Compound; Space group; System; Functional; Remark; Result
triclinic Li₂SrZn₄; P-1; -; ML-r²SCAN; -; estimated band-gap energy 0.00 eV
triclinic K₂Na₂SnSe₄; P-1; -; ML-r2SCAN+rVV10; -; electron band mass 0.36 m_e
trigonal FeAlGe₂; P-3m1; -; ML-r²SCAN; -; estimated band-gap energy 0.00 eV
monoclinic TlP₃O₈; C2/c; -; ML-HSE06; without LO-TO splitting; maximum zone-center phonon frequency (no LO-TO splitting) 1355 cm-1
Ru2P on AlAs(001); -; -; ML-r2SCAN with HSE06 band edges; this method failed a lab check; n-type Schottky barrier height 0.84 eV
Ag (111) on Li₂O (111); -; -; ML-r2SCAN+rVV10; this method failed a lab check; work of separation 0.56 J/m^2
cubic CdF₂ (111)/tetragonal AgGaS₂ (101) interface; -; -; ML-r2SCAN+rVV10 with HSE06 band edges; -; valence band lineup (CdF₂ measured from AgGaS₂) -3.69 eV
(110) orthorhombic Ni₂Fe₃AlO₈ surface; Imma; from the bulk band edges; ML-HSE06; -; ionization potential (IP) 6.24 eV